Calculated results with some random noise added

Compound	System	Theory	Remark	Result
4H-SiC	P atom occupying a Si site beside a P_C substitution	approximate HSE06	-	+2/0 ionization level above the VBM 2.14 eV
monoclinic HfO2	Ti substituting for Hf directly beside the Hf monovacancy	approximate HSE06	the host may rearrange around Ti_Hf–v_Hf(0); Ti_Hf–v_Hf can rearrange into a lower defect; the host may rearrange around v_Hf(0)	binding energy, neutral complex from neutral partners 0.7 eV